Estimates for ideal, clean interfaces

crystal	functional	remark	W$_{sep}$ [J/m2]
W-terminated W$_{2}$B(001) with a CoAl(110) overlayer	ML-estimated r2SCAN+rVV10	this method has passed no lab check, and failed one on pairs that react	5.12
R-3m NaYS2(0001) on P4/nmm LaCuOS(001)	ML-estimated r2SCAN+rVV10	-	1.11